None of the values below was calculated or measured; each is a machine-learned estimate of what the named method would yield. Some random noise has been added.

The ML-estimated r2SCAN functional places the dopant segregation energy for interstitial B at the interface of Si (111) with an overlayer of Li (remark: an idealized interface) at -3.6 eV.
With exchange and correlation described by ML-estimated r2SCAN, the best-site segregation energy for a single Ge atom replacing Si where Y5Ge3 meets Si (001) (remark: an idealized interface) is -0.3 eV.
Using ML-estimated r2SCAN, we find that the bulk-to-interface segregation energy for the Pt_i defect at the plane of contact between PdGa5 and Si (001) (remark: an idealized interface) is -3.03 eV.
For an interface between HfZn2 and Si (110) containing substitutional Te (remark: an idealized interface), the dopant segregation energy (best interface site relative to the semiconductor interior, negative if the interface is preferred) expected from ML-estimated r2SCAN is -2.03 eV.
Modelling an extra Pd atom between lattice sites in the interfacial region of Zr2Cu/Si (111) (remark: an idealized interface) with ML-estimated r2SCAN, one finds that the interfacial segregation energy is -1.62 eV.
For reference, the ML-estimated r2SCAN interface segregation energy for an interface between EuSi2 and Si (001) containing a single Mn interstitial (remark: an idealized interface) is -2.48 eV.
The ML-estimated r2SCAN result for the interface segregation energy of one Te atom in place of a host Si atom at the buried interface of Ti3Sb (relaxed from COD 1531827)-covered Si (001) (remark: an idealized interface) is -1.54 eV.
Our ML-estimated r2SCAN estimate of the segregation energy per atom (most stable interface position minus a position inside the semiconductor) for one Pd atom in an interstitial position at the boundary between Si (001) and a film of Y2C (remark: an idealized interface) is -2.66 eV.
ML-estimated r2SCAN predicts the solute segregation energy (energy with the dopant at its preferred interface site less that with it in the semiconductor) for Ge on a host lattice site placed at the Mg-on-Si (110) interface (remark: an idealized interface) to be about -0.1 eV.
The ML-estimated r2SCAN segregation energy for an extra S atom between lattice sites placed at the Gd-on-Si (001) interface (remark: an idealized interface) is about -6.8 eV.
As for the Zr3Si2/Ge (111) heterointerface hosting the C_i defect (remark: an idealized interface), the segregation energy with ML-estimated r2SCAN comes out at about -3.5 eV.
We report the ML-estimated r2SCAN bulk-to-interface transfer energy (dopant energy at the best interface site minus that in the semiconductor) for the C_Si substitutional defect located at the Si (001)/EuSi2 boundary (remark: an idealized interface) as -1.2 eV.
The ML-estimated r2SCAN data give the dopant segregation energy for a single P atom replacing Ge at the interface of Ru on Ge (001) (remark: an idealized interface) as -1.75 eV.
